{"formula": "Nb₇V₇SbSe₄S", "sg": "P4̄", "xc": "ML-r2SCAN+rVV10", "predicted VBM–CBM gap [eV]": 0.0}
{"formula": "Se₃Cu₃Ru₂", "sg": "Pmmm", "xc": "ML-r²SCAN", "predicted VBM–CBM gap [eV]": 0.0}
{"formula": "Ba12Sb2AsAu3S9", "sg": "P63/mmc", "xc": "ML-r²SCAN", "predicted VBM–CBM gap [eV]": 0.8}
{"formula": "Nb6IrSb", "sg": "Pm-3", "xc": "ML-r²SCAN", "predicted VBM–CBM gap [eV]": 0.0}